Compound; Space group; Case; Theory; Remark; Result
AgVO3; R3c; at 300 K; ML-r²SCAN; -; k_L (no isotope scattering) 2.24 W m⁻¹ K⁻¹
melt-quenched amorphous Ge₂₇Sb₂₃Se₅₀; -; -; ML-r2SCAN with HSE06's shift; "a learned potential made the glass; this method failed a lab check"; estimated Tauc gap 0.88 eV
ZrNiN₂; P3m1, #156; -; ML-HSE; -; estimated E_gap 1.82 eV
MoNI₃ bilayer; -; -; ML-r2SCAN+rVV10; this method failed a lab check; interfacial work of separation 0.216 J/m^2